# Properties predicted by machine learning for possibly hypothetical materials

| Compound | Space group | Method | Remark | Predicted smallest direct band-gap energy Eg,dir [eV] |
|---|---|---|---|---|
| Cs2SnSb2 | Ibam, no. 72 | ML-r2SCAN | - | 1.16 |
| PbHoCuSe3 | Pnma, no. 62 | ML-HSE06 | 4f levels left out | 2.13 |
| Ba3ScAg2F14 | P-31c, no. 163 | ML-HSE06 | - | 1.34 |
| C10H6BrN3O | P-1, no. 2 | ML-r²SCAN+rVV10 | - | 2.56 |